Values estimated by a neural network for known or invented materials.

an ML model of a learned potential gives amorphous Si₂₁.₉Ta₉.₈O₆₈.₃ a density of 3.67 g/cm³. ML-r²SCAN with HSE06 band edges predicts that Si(110) contacted by TaS₂ (remark: this method failed a lab check) has an electron barrier of 0.15 eV. ML-r²SCAN+rVV10 gives amorphous GeC (density 2.617 g/cm³) (remark: a learned potential made the glass) a formation energy of 0.41 eV/atom. ML-r2SCAN meta-GGA predicts that monoclinic Ca₃CuSi₂AsO₁₁ (space group C2/c, No. 15) has a mean electron effective mass of 9.6 m_e. ML-r2SCAN meta-GGA gives orthorhombic NbNiBe (space group Cmcm, No. 63) a phonon-limited resistivity at 300 K of 26.0 μΩ cm. ML-r2SCAN meta-GGA gives FeSiHgSe4 (space group P1) a mean lattice thermal conductivity with one isotope of each element at 300 K by the Boltzmann equation in r2SCAN of 0.89 W/(m K). ML-r2SCAN meta-GGA gives a dilute solid solution of copper in hexagonal zirconium (space group P6₃/mmc, No. 194) a heat of solution from its element of 0.58 eV. ML-r2SCAN meta-GGA predicts that rhombohedral C3A (space group R3̄, No. 148) has a mean electron effective mass of 0.48 m_e. ML-r²SCAN on a learned potential's paths gives Ir migration by the vacancy mechanism in NbIr2 (space group P6222) (path: the easiest) a migration barrier of 2.21 eV. ML-r²SCAN with HSE06 band edges gives β-Ga₂O₃(2̄01) contacted by Hf₃Si₂ (remark: this method failed a lab check) an electron barrier of -0.23 eV. ML-r²SCAN with hybrid band edges predicts that the interface between a-Ga₀.₇La₀.₃O₁.₅ and GaN (remark: a learned potential made the glass; this method failed a lab check) has an electron barrier of 0.96 eV. ML-PBE0 predicts that La2Mg8Ti7O25 (space group P21/m) (remark: without LO-TO splitting) has a highest zone-center phonon frequency of 841 cm-1. ML-r²SCAN+rVV10 with HSE06 band edges gives the single-layer InSe/ZrN(100) interface (remark: this method failed a lab check) an electron barrier of 0.26 eV. ML-r²SCAN+rVV10 predicts that monoclinic S₁₄H₈ClCoN₄ (space group P2/c, No. 13) has a formation energy of -0.15 eV/atom. ML-r²SCAN+U predicts that the tetragonal TaMo₂O₆ (1 0 0) surface (space group P4₂nm, No. 102) (from the bulk band edges) has an ionization energy of 6.22 eV. ML-HSE06 hybrid DFT gives the (0001) surface of TlDySe2 (space group R-3m) (from the bulk band edges) (remark: 4f levels left out) an ionization energy of 3.75 eV.